a-Si₀.₆₉Sc₀.₂₁Ti₀.₁O₁.₇₂₉N₀.₁₁ was studied in ML-DFT (r2SCAN) (remark: a learned potential made the glass), where its estimated gap with tail states equals 2.97 eV. Within ML-DFT (r2SCAN), amorphous Ti/Al-doped SiO2 (5 cation % Ti and 5 cation % Al) (remark: a learned potential made the glass) is found to have an estimated gap with tail states of 3.91 eV. Within ML-r2SCAN+D3, a-Si₈As₃₅Se₅₇ (remark: a learned potential made the glass) is found to have an estimated gap without tail states of 1.83 eV. a-Ge₉Sb₂₇Se₅₀S₁₄ was studied in ML-hybrid DFT (HSE06) (remark: a learned potential made the glass), where its estimated gap without tail states equals 2.15 eV. Within ML-hybrid DFT (HSE06), amorphous Si54La31Sr15 oxide (remark: a learned potential made the glass) is found to have an estimated gap with tail states of 5.68 eV. Within ML-hybrid DFT (HSE06), a-Te₀.₆₃Al₀.₃₇O₀.₉₂₆N₀.₅₉₂ (remark: a learned potential made the glass) is found to have an estimated gap with tail states of 2.70 eV. a-Ge₉Si₈As₂₁Se₆₂ was studied in ML-hybrid DFT (HSE06) (remark: a learned potential made the glass), where its estimated gap without tail states equals 2.41 eV. a-Ge₆Sb₁₁Te₅₄S₂₉ was studied in ML-r2SCAN+D3 (remark: a learned potential made the glass), where its estimated gap without tail states equals 1.08 eV. Within ML-hybrid DFT (HSE06), a-Ga₂₅Ge₁₉Se₅₆ (remark: a learned potential made the glass) is found to have an estimated gap without tail states of 2.32 eV. amorphous As45Ta30Y25 oxynitride with 23% N was studied in ML-DFT (r2SCAN) (remark: a learned potential made the glass), where its estimated gap with tail states equals 2.80 eV. amorphous Ta oxynitride with 10% N was studied in ML-hybrid DFT (HSE06) (remark: a learned potential made the glass), where its estimated gap with tail states equals 3.82 eV. a-Ga₂₁Al₁₁Sb₁₀Te₅₃Se₅ was studied in ML-hybrid DFT (HSE06) (remark: a learned potential made the glass), where its estimated gap without tail states equals 1.73 eV. Within ML-DFT (r2SCAN), a-(Al₂O₃)₀.₃₅₇(Sc₂O₃)₀.₂₃(SiO₂)₀.₄₁₃ (remark: a learned potential made the glass) is found to have an estimated gap with tail states of 4.26 eV. Within ML-r2SCAN+D3, a-Sb₃₇Se₄₄S₁₉ (remark: a learned potential made the glass) is found to have an estimated gap without tail states of 1.34 eV. Within ML-r2SCAN+D3, a-Ga₆Ge₁₃Te₈₁ (remark: a learned potential made the glass) is found to have an estimated gap without tail states of 0.92 eV. Within ML-hybrid DFT (HSE06), a-Si₀.₇₂Al₀.₂₈O₁.₄₉₅N₀.₂₄₃ (remark: a learned potential made the glass) is found to have an estimated gap with tail states of 5.06 eV. Within ML-r2SCAN+D3, a-As₁₅Sb₉S₇₆ (remark: a learned potential made the glass) is found to have an estimated gap without tail states of 1.85 eV. a-Mg₇Ge₃₉Se₂₀S₃₄ was studied in ML-r2SCAN+D3 (remark: a learned potential made the glass), where its estimated gap without tail states equals 1.88 eV. Within ML-DFT (r2SCAN), a-(Al₂O₃)₀.₄₃₁(Sc₂O₃)₀.₂₉₃(MgO)₀.₂₀₇(SiO₂)₀.₀₆₉ (remark: a learned potential made the glass) is found to have an estimated gap with tail states of 4.13 eV. a-La₀.₄₃Ge₀.₂₉Ta₀.₂₈O₁.₃₂₉N₀.₃₉₇ was studied in ML-DFT (r2SCAN) (remark: a learned potential made the glass), where its estimated gap with tail states equals 3.13 eV. a-Al₀.₄₇Si₀.₃₇Y₀.₁₆O₀.₉₃₂N₀.₅₀₂ was studied in ML-hybrid DFT (HSE06) (remark: a learned potential made the glass), where its estimated gap with tail states equals 4.30 eV. Within ML-DFT (r2SCAN), amorphous Ga56Sc34Ta10 oxide (remark: a learned potential made the glass) is found to have an estimated gap with tail states of 3.70 eV. a-(SiO₂)₀.₈₁(Y₂O₃)₀.₁₉ was studied in ML-hybrid DFT (HSE06) (remark: a learned potential made the glass), where its estimated gap with tail states equals 5.83 eV. Within ML-r2SCAN+D3, a-Ge₄₄As₆Se₅₀ (remark: a learned potential made the glass) is found to have an estimated gap without tail states of 1.50 eV.